1. Bi₂MnS₂Te₂ in C2: ML-r2SCAN meta-GGA predicted direct gap Eg^dir 1.0 eV
2. Co₃Cu₃La₃Pd₆Zn₁₁ in Cmmm: ML-r2SCAN meta-GGA ωp,max 3.6 eV
3. AgMgPS₄ in I4̄, 300 K: ML-r2SCAN meta-GGA lattice thermal conductivity κL 1.3 W/mK
4. SnMoO5 in C2/c: ML-r2SCAN meta-GGA hole–LO-phonon Fröhlich coupling αh 5
5. InTi₄Tl₃Y₄ in C2/c: ML-r2SCAN meta-GGA longitudinal elastic wave velocity (vl) 4.1 km/s
6. Cr4Si3 in R-3: ML-r2SCAN meta-GGA Im ε_inter at ħω = 0.75 eV 39
7. Ag₄AlIn₂Sr in R3̄m: ML-r2SCAN meta-GGA optical reflectivity R at 450 nm 68 %
8. Bi4SnO7 in C2/m: ML-r2SCAN+SOC valence-band spin-splitting constant 0.000 eV Å
9. Ca3Hf2Zr6Ge3Ir3 in P-6m2: ML-r2SCAN meta-GGA Im ε_inter at ħω = 1.25 eV 24
10. ZrPd4Ga2 in R-3m: ML-r2SCAN meta-GGA resistivity–mean free path product along the worst axis 16 ×10⁻¹⁶ Ω m²
11. MgSn₇Sr₂ in P4̄m2: ML-r2SCAN meta-GGA Im ε_inter at ħω = 1.5 eV 24
12. AlAs₄BeInSi in I4̄: ML-r2SCAN+rVV10 and r2SCAN maximum longitudinal piezoelectric modulus e 0.1 C m⁻²
13. Ba₂Ge₈Zn in P4/mmm: ML-r2SCAN meta-GGA optical reflectivity R at 550 nm 60 %
14. Ba₂Pt₅Zn₄ in Fmmm: ML-r2SCAN meta-GGA σ_abs/V for a small spherical nanoparticle in water at λ = 400–700 nm 20 μm²/μm³
15. HgIrO₇P₂ in C2/c: ML-r2SCAN meta-GGA maximum phonon gap 160 cm⁻¹
16. FO₄TeY in C2/m: ML-r2SCAN shifted to the HSE06 gap α at 589 nm (direct transitions only) 0 per μm